Output of a DFT surrogate for real and hypothetical materials:

ML-r2SCAN with HSE06's shift run on a-Al0.57Si0.4B0.03O1.7 (remark: a learned potential made the glass; this method failed a lab check) finished: predicted band gap energy by the Tauc method = 6.18 eV
ML-r2SCAN with HSE06's shift run on amorphous Ge59Al41 oxide (remark: a learned potential made the glass; this method failed a lab check) finished: predicted band gap energy by the Tauc method = 4.48 eV
ML-r2SCAN with HSE06's shift run on a-La0.51Si0.38Hf0.11O1.745 (remark: a learned potential made the glass; this method failed a lab check) finished: predicted band gap energy by the Tauc method = 5.98 eV
ML-r2SCAN with HSE06's shift run on a-Si0.6Bi0.24Ca0.16O1.72 (remark: a learned potential made the glass; this method failed a lab check) finished: predicted band gap energy by the Tauc method = 4.58 eV
ML-r2SCAN with HSE06's shift run on amorphous Ga28Se72 (remark: a learned potential made the glass; this method failed a lab check) finished: predicted band gap energy by the Tauc method = 1.42 eV
ML-r2SCAN with HSE06's shift run on a-B0.41La0.33K0.26O1.24 (remark: a learned potential made the glass; this method failed a lab check) finished: predicted band gap energy by the Tauc method = 5.70 eV
ML-r2SCAN with HSE06's shift run on a-SiGeOxNy (Si:Ge = 66:34, O:N = 87:13) (remark: a learned potential made the glass; this method failed a lab check) finished: predicted band gap energy by the Tauc method = 4.95 eV
ML-r2SCAN with HSE06's shift run on amorphous Cu69B31 oxynitride with 76% N (remark: a learned potential made the glass; this method failed a lab check) finished: predicted band gap energy by the Tauc method = 2.57 eV